Learned estimates of DFT results.

[ML-r²SCAN] Lu2B4O9 (P-1, No. 2) (remark: without LO-TO splitting): highest zone-center phonon frequency = 1328 cm-1
[ML-r²SCAN+rVV10] B3AsP2 (Cc) (remark: without LO-TO splitting): highest zone-center phonon frequency = 806 cm-1
[ML-r²SCAN+rVV10] K6PbI8 (Fm-3m, No. 225) (remark: without LO-TO splitting): highest zone-center phonon frequency = 131 cm-1
[ML-r²SCAN] CaRhSbO5 (P-1, No. 2) (remark: without LO-TO splitting): highest zone-center phonon frequency = 743 cm-1